Estimates, from a fitted model

# ML-estimated static relative permittivity
Bi$_{4}$O$_{11}$Ta$_{2}$, 75
Ca3CrFeO6, 13.8
CuMnTb$_{2}$O$_{6}$, 17.6
PbZr$_{0.4}$Mn$_{0.6}$O$_{3}$ [No. 99], 186
SnGaLaO$_{4}$, 21.6
Cs$_{5}$SiO$_{5}$H, 9.7
Re$_{2}$MgO$_{6}$ [No. 136], 18.3
CoSr$_{2}$Si$_{2}$S$_{7}$, 9.5
CoMnO$_{2}$, 14.8
La$_{2}$ZnS$_{4}$, 17.9
CdNb$_{2}$Ba$_{3}$O$_{9}$, 57
InSbTeSe2, 70
Al$_{0.74}$In$_{0.26}$N [No. 186], 9.8
Nb$_{2}$V$_{2}$Ba$_{5}$Se$_{15}$, 19.2
RbPrBi3B9S20, 15.2
Ba$_{2}$InV$_{0.5}$Nb$_{0.5}$La$_{0.036}$O$_{6.054}$, 27.0